Properties predicted by machine learning (not calculations):

O3NiPdPtCr3 (P-6) by ML-r²SCAN -> bulk modulus B 171 GPa
Hf2SbTe (R-3m) by ML-r2SCAN+rVV10 -> bulk modulus B 99 GPa
Ca2BaSb2 (Pnma) by ML-r²SCAN -> bulk modulus B 29.4 GPa
Al2Sr3Si3S12 (Ia-3d) by ML-r²SCAN -> bulk modulus B 66 GPa